Neural-network predictions for known or invented materials:

Ru2B3/silicon (111) contact, with Te segregated at the interface by ML-r2SCAN → γ_int 1.09 J/m²
ordered CdSnAs0.5P1.5 (space group C2), P vacancy (V_P) by ML-DD-RSH-CAM (remark: further charges may be stable) → (+1/0) defect level above the top of the valence band 0.62 eV
CaHf0.25Ti0.75O3/K0.5Ag0.5Ta0.5Nb0.5O3 (substrate: KTa0.25Sb0.75O3(001)) by an ML model of a dielectric-dependent hybrid+SOC (remark: this method failed a lab check) → barrier height for electrons going from the first layer to the second layer -0.58 eV
SbAu4Zn5 (space group P4/mmm) by ML-r2SCAN → shear modulus of elasticity 16.8 GPa
As2Mg4O9 (space group P2_1/c), Li interstitial (Li_i) by ML-HSE06 (remark: further charges may be stable) → (+1/0) defect level above the top of the valence band 4.79 eV
Au4CdCuIn20KRh5(100) (space group Cm) by ML-RPBE → Ead of N using RPBE 0.97 eV
gallium (001)/cubic boron nitride (110) interface by ML-r2SCAN+rVV10 with HSE06 band edges (remark: this method failed a lab check) → Schottky barrier Φn 2.49 eV
BMo2N5 (space group Pnc2) by ML-r2SCAN → predicted bandgap 0.10 eV
Rb6TlMn5Br18 (space group P-1), (101) surface by ML-r2SCAN+rVV10 → surface energy σ 0.26 J/m²
MgSb2Te4 (space group C2/m), Te vacancy (V_Te) by ML-DD-RSH-CAM (remark: further charges may be stable) → (+1/0) defect level above the top of the valence band 0.44 eV
L10 IrTi, Ir–Ti antisite pair, charge: 0 by ML-r2SCAN → energy cost of swapping two nearby atoms 1.88 eV
Sr3Lu2In4O12 (strontium lutetium indium oxide) (space group P-6m2), neutral Sr vacancy (V_Sr), under strontium-rich conditions by ML-r2SCAN → formation energy 9.07 eV